Machine-learning estimates for known or invented materials (not first-principles results).

| compound | space group | case | functional | remark | E<sub>form</sub> at the VBM (q = 0) [eV] |
|---|---|---|---|---|---|
| InAl<sub>7</sub>As<sub>8</sub> | F-43m | vacancy on the Al sublattice, in the growth that favours it most | ML-r²SCAN with HSE06 band edges | further charges may be stable | 3.19 |
| SrSiN<sub>2</sub> | P2<sub>1</sub>/c | La-for-Sr substitution, in the growth that favours it most | ML-r²SCAN with HSE06 band edges | further charges may be stable | 1.37 |
| Mg<sub>4</sub>Ge<sub>3</sub>As<sub>6</sub>O<sub>25</sub> | P-1 | Cl-for-O substitution, in the growth that favours it most | ML-r²SCAN with HSE06 band edges | further charges may be stable | 2.56 |
| NdMoO<sub>4</sub>Br | P-1 | Mn-for-Mo substitution, in the growth that favours it most | ML-r²SCAN with HSE06 band edges | further charges may be stable | 3.84 |